CaNiCoF6 (P42nm), at 300 kelvin
functional: ML-r²SCAN+U
heat-capacity-weighted anharmonic linewidth-to-frequency ratio in percent: 3.78

Te2SO7 (Pmn21), at 300 K
functional: ML-r²SCAN+rVV10
heat-capacity-weighted anharmonic linewidth-to-frequency ratio in percent: 3.00

Fr2RbBP2 (C2/m), at 300 kelvin
functional: ML-r²SCAN+rVV10
heat-capacity-weighted anharmonic linewidth-to-frequency ratio in percent: 6.81

BaNd2MgS5 (I4/mcm), at 300 kelvin
functional: ML-r²SCAN
heat-capacity-weighted anharmonic linewidth-to-frequency ratio in percent: 3.61

Sr3Nb2P2O13 (Cc), at 300 kelvin
functional: ML-r²SCAN
heat-capacity-weighted anharmonic linewidth-to-frequency ratio in percent: 4.20

GdBiV2O8 (I-4m2), at 300 K
functional: ML-r²SCAN
heat-capacity-weighted anharmonic linewidth-to-frequency ratio in percent: 4.30

Mn4FeAsP2O14 (P-1), at 300 kelvin
functional: ML-r²SCAN+U
heat-capacity-weighted anharmonic linewidth-to-frequency ratio in percent: 3.40

CuAlSnS4 (Imma), at 300 kelvin
functional: ML-r²SCAN
heat-capacity-weighted anharmonic linewidth-to-frequency ratio in percent: 2.31

AlTa3(PO4)6 (R3), at 300 K
functional: ML-r²SCAN
heat-capacity-weighted anharmonic linewidth-to-frequency ratio in percent: 4.33

NiFeRhO4 (P4122), at 300 K
functional: ML-r²SCAN+U
heat-capacity-weighted anharmonic linewidth-to-frequency ratio in percent: 0.78

Mg2LaW2O8(AsO4) (I41/a), at 300 K
functional: ML-r²SCAN
heat-capacity-weighted anharmonic linewidth-to-frequency ratio in percent: 2.19

NaZnSb (R-3), at 300 kelvin
functional: ML-r²SCAN+rVV10
heat-capacity-weighted anharmonic linewidth-to-frequency ratio in percent: 3.70

wurtz-stannite AgCd2GaS4, at 300 kelvin
functional: ML-r²SCAN
heat-capacity-weighted anharmonic linewidth-to-frequency ratio in percent: 2.63

Cd3Al2Se6 (R3), at 300 kelvin
functional: ML-r²SCAN+rVV10
heat-capacity-weighted anharmonic linewidth-to-frequency ratio in percent: 1.52

Li2VO2(AsO4) (Cmcm), at 300 kelvin
functional: ML-r²SCAN
heat-capacity-weighted anharmonic linewidth-to-frequency ratio in percent: 5.53

IrSb6Br3 (R-3c), at 300 K
functional: ML-r²SCAN+rVV10
heat-capacity-weighted anharmonic linewidth-to-frequency ratio in percent: 2.04

FrFeW2O8 (P-3), at 300 kelvin
functional: ML-r²SCAN+U
heat-capacity-weighted anharmonic linewidth-to-frequency ratio in percent: 5.43

CoSnSbO6 (C2/m), at 300 kelvin
functional: ML-r²SCAN+U
heat-capacity-weighted anharmonic linewidth-to-frequency ratio in percent: 1.15

K2Li3Mg6Ga3S15 (I-42m), at 300 K
functional: ML-r²SCAN+rVV10
heat-capacity-weighted anharmonic linewidth-to-frequency ratio in percent: 2.55

SrSn4TeS6 (C2/c), at 300 kelvin
functional: ML-r²SCAN+rVV10
heat-capacity-weighted anharmonic linewidth-to-frequency ratio in percent: 5.19

Ag2MgGeO4 (P2/m), at 300 kelvin
functional: ML-r²SCAN
heat-capacity-weighted anharmonic linewidth-to-frequency ratio in percent: 1.59

sodalite-type Li4Al3Si3O12Cl, at 300 kelvin
functional: ML-r²SCAN
heat-capacity-weighted anharmonic linewidth-to-frequency ratio in percent: 1.44

Ca2Cd3Cu3O8 (P21/m), at 300 kelvin
functional: ML-r²SCAN
heat-capacity-weighted anharmonic linewidth-to-frequency ratio in percent: 3.53

VW4Se10 (R3m), at 300 kelvin
functional: ML-r²SCAN+rVV10
heat-capacity-weighted anharmonic linewidth-to-frequency ratio in percent: 0.28